Machine-learning estimates, not calculations

Compound & Symmetry & System & Functional & Remark & Result \\
\hline
3C-SiC & F-43m & complex of arsenic in place of one carbon atom and palladium replacing a carbon atom & estimated HSE06 & shallow levels aren't counted & (0/-1) level measured from the valence band maximum 1.82 eV \\
α-Al2O3 & R-3c & Fe on Al's site next to La on Al's site & ML-HSE06 & shallow levels aren't counted & thermodynamic charge transition level (+3/+2) from the valence band 0.05 eV \\
Si-I & - & single Bi atom replacing Si adjacent to an extra Cr atom between lattice sites & ML-HSE06 & shallow levels aren't counted & transition level above valence band (+2/+1) 0.53 eV \\
m-HfO2 & - & substitutional Si on the O site in the first coordination shell of one Nb atom in place of a host Hf atom & estimated HSE06 & shallow levels aren't counted & thermodynamic charge transition level (+3/+1) from the valence band 2.61 eV \\